{"formula": "Th4C3Sb", "sg": "Cmmm", "xc": "ML-r2SCAN", "phonon-limited resistivity at 300 K [μΩ cm]": 55}
{"formula": "FeNi3(110)/Na2Te(110)", "xc": "ML-r²SCAN+rVV10 with HSE06 band edges", "remark": "this method failed a lab check", "electron barrier [eV]": 0.6}
{"formula": "TlInS2(0001) deposited on ScPtSb(110)", "xc": "ML-r²SCAN+rVV10 with HSE06 band edges", "valence offset (film less substrate) [eV]": -1.0}
{"formula": "amorphous Si64Ge18Co18 oxide", "xc": "ML-r²SCAN with HSE06's shift", "remark": "a learned potential made the glass; this method failed a lab check", "predicted Tauc gap [eV]": 5.2}
{"formula": "(20-1) MgAl4Ga4Ag surface", "sg": "C2/m", "xc": "ML-r2SCAN", "work function [eV]": 4.1}
{"formula": "SrB6", "sg": "Pm-3m", "case": "(211) surface", "xc": "ML-r2SCAN", "work function [eV]": 3.9}
{"formula": "Ag2PbSrBr6", "sg": "R-3", "xc": "ML-r²SCAN+rVV10", "hole mass [m_e]": 2.3}
{"formula": "Mn(O2)F2", "sg": "P2/c", "xc": "ML-HSE06", "predicted band gap [eV]": 2.8}
{"formula": "CsCl3", "sg": "Pnma", "xc": "ML-r²SCAN+rVV10", "hole mass [m_e]": 6}
{"formula": "V12RhGa3", "sg": "Pmmm", "xc": "ML-r2SCAN", "plasma frequency [eV]": 2.2}
{"formula": "K2ZnF4", "sg": "Pbam", "case": "(011) surface", "xc": "ML-r2SCAN", "surface energy [J/m²]": 0.4}
{"formula": "C (carbon)", "sg": "P63/mmc", "case": "Ag at infinite dilution", "xc": "ML-r²SCAN+rVV10", "heat of solution from its element [eV]": 7.6}